Values estimated by a neural network

- triclinic AlAuPdTmZn [P1]: ML-DFT (r2SCAN) second-order elastic constant C11 158 GPa
- monoclinic GaNd₃O₃ [C2/m]: ML-DFT (r2SCAN) second-order elastic constant C11 156 GPa
- tetragonal IrMgPdZn [P4mm]: ML-DFT (r2SCAN) second-order elastic constant C11 236 GPa
- cubic CuFe₂Mn [Fm-3m]: ML-DFT (r2SCAN) second-order elastic constant C11 181 GPa
- hexagonal Ni₆PtV [P-6m2]: ML-DFT (r2SCAN) second-order elastic constant C11 355 GPa
- trigonal Al₃Ba₃Si₆Ta₃Y₂ [P321]: ML-DFT (r2SCAN) second-order elastic constant C11 154 GPa
- tetragonal AlGa₂InLa₂Sc₅Sn₃ [P4/mbm]: ML-DFT (r2SCAN) second-order elastic constant C11 120 GPa
- LaTiIn2 [Pnma]: ML-DFT (r2SCAN) second-order elastic constant C11 110 GPa
- CaFeSiB3 [I4/mmm]: ML-DFT (r2SCAN) second-order elastic constant C11 316 GPa
- Nb4MoCo [C2/m]: ML-DFT (r2SCAN) second-order elastic constant C11 295 GPa
- tetragonal Au₂Pd₅Te [I4/mmm]: ML-DFT (r2SCAN) second-order elastic constant C11 200 GPa
- tetragonal Ge₂S [P4/nmm]: ML-r2SCAN+rVV10 second-order elastic constant C11 131 GPa
- orthorhombic S₆Se₄Sn₅ [Pbam]: ML-r2SCAN+rVV10 and r2SCAN second-order elastic constant C11 51 GPa
- rhombohedral CaCr₃O₆ [R3]: ML-r2SCAN+U and HSE06 second-order elastic constant C11 319 GPa
- tetragonal As₃Ba₂Ni₄Zn [P-4m2]: ML-DFT (r2SCAN) second-order elastic constant C11 147 GPa
- Sr2Ca4Cu3Te3O18 [Amm2]: ML-r2SCAN+U second-order elastic constant C11 220 GPa
- orthorhombic AlInNb₁₆Sb₂ [Pbcn]: ML-DFT (r2SCAN) second-order elastic constant C11 249 GPa
- triclinic Ba₄Mg₃Na₈O₃₂P₈Zn [P-1]: ML-DFT (r2SCAN) second-order elastic constant C11 139 GPa
- orthorhombic AuO₃Sn [Cmmm]: ML-DFT (r2SCAN) second-order elastic constant C11 296 GPa
- rhombohedral Ag₄PtRh₂ [R-3m]: ML-DFT (r2SCAN) second-order elastic constant C11 268 GPa
- rhombohedral HfPSbSc₂Ti [R3m]: ML-DFT (r2SCAN) second-order elastic constant C11 181 GPa
- monoclinic Ca₂SnSrTe₆ [P2₁/c]: ML-DFT (r2SCAN) second-order elastic constant C11 56 GPa
- rhombohedral Au₄CuGa₂La [R-3m]: ML-DFT (r2SCAN) second-order elastic constant C11 168 GPa
- triclinic O₁₂Sr₄Ti₃ [P-1]: ML-DFT (r2SCAN) second-order elastic constant C11 188 GPa
- orthorhombic AlFeO₁₀Sr₆ [Pbam]: ML-DFT (r2SCAN) second-order elastic constant C11 188 GPa
- cubic S₄ScZr₃ [Pm-3m]: ML-DFT (r2SCAN) second-order elastic constant C11 292 GPa
- tetragonal FeRh₂Sc₃ [P4/mmm]: ML-DFT (r2SCAN) second-order elastic constant C11 211 GPa
- orthorhombic GdNbO₆Ti [Pnc2]: ML-r2SCAN+rVV10 second-order elastic constant C11 290 GPa
- Ba2MnC2 [C2/m]: ML-DFT (r2SCAN) second-order elastic constant C11 80 GPa
- orthorhombic Fe₂MnNi₃O₈ [Imma]: ML-r2SCAN+U+rVV10 second-order elastic constant C11 300 GPa
- Co2Mn5S8 [Cm]: ML-DFT (r2SCAN) second-order elastic constant C11 89 GPa
- monoclinic KLaO₇P₂ [P2₁/c]: ML-DFT (r2SCAN) second-order elastic constant C11 83 GPa